triclinic Al2Ge4O11 in #2, Al-on-Ge antisite by ML-r²SCAN+rVV10 with HSE06 band edges (remark: further charges may be stable) → acceptor ionization energy (0/−1) 1.72 eV
Mg2GaPN4 in Pmn21, C on N's site by ML-HSE06 hybrid DFT (remark: further charges may be stable) → acceptor ionization energy (0/−1) 1.92 eV
monoclinic Mo2P4O15 in #4, P-on-Mo antisite by ML-r²SCAN with HSE06 band edges (remark: further charges may be stable) → acceptor ionization energy (0/−1) 1.98 eV
monoclinic YMo2SbO9 in #15, P-on-O substitution by ML-DD-RSH-CAM (remark: further charges may be stable) → acceptor ionization energy (0/−1) 3.60 eV